Output of a DFT surrogate for materials that may not exist (not first-principles results):

When (B$_2$O$_3$)$_{0.552}$(Li$_2$O)$_{0.172}$(SiO$_2$)$_{0.276}$ glass is calculated with ML-r²SCAN with HSE06's shift (remark: a learned potential made the glass; this method failed a lab check), the estimated optical band gap E$_g$ from the Tauc plot is 7.5 eV.

When (SiO$_2$)$_{0.64}$(Ta$_2$O$_5$)$_{0.163}$(CaO)$_{0.198}$ glass is calculated with ML-r²SCAN with HSE06's shift (remark: a learned potential made the glass; this method failed a lab check), the estimated optical band gap E$_g$ from the Tauc plot is 5.3 eV.

When amorphous Ge32As36Sb5S27 is calculated with ML-r²SCAN with HSE06's shift (remark: a learned potential made the glass; this method failed a lab check), the estimated optical band gap E$_g$ from the Tauc plot is 0.7 eV.

When amorphous Sb23Se46Te31 is calculated with ML-r²SCAN with HSE06's shift (remark: a learned potential made the glass; this method failed a lab check), the estimated optical band gap E$_g$ from the Tauc plot is 0.8 eV.